Learned estimates of DFT results (not first-principles results)

KNb2Pd2BiS2 in P3m1
functional: ML-r2SCAN
predicted VBM–CBM gap: 0.00 eV

MnCo2CuInSi in P4mm, (001) surface
functional: ML-r2SCAN
work function φ: 4.10 eV

InGaSb2 covered by B0.9Sc0.1O1.29N0.14
functional: ML-r²SCAN with hybrid band edges
remark: a learned potential made the glass; this method failed a lab check
conduction-band offset (insulator minus the semiconductor): 4.53 eV

amorphous In-Se (48 at.% Se, balance In)
functional: ML-r²SCAN with HSE06's shift
remark: a learned potential made the glass; this method failed a lab check
predicted Tauc band gap: 0.70 eV

amorphous Y15Si10Se75
functional: ML-r²SCAN+rVV10
remark: a learned potential made the glass
Young modulus: 19.8 GPa

NiLu2O4 in Pnma
functional: ML-r²SCAN+U
average electron effective mass: 3.4 m₀

junction between AlAs0.8125P0.1875 and MgS (substrate: GaSb(110))
functional: ML-HSE06 with spin–orbit coupling
remark: this method failed a lab check
conduction-band offset (second layer minus the first layer): 0.35 eV

MgCu6Sc4Se10 in P-1
functional: ML-HSE06
predicted VBM–CBM gap: 1.63 eV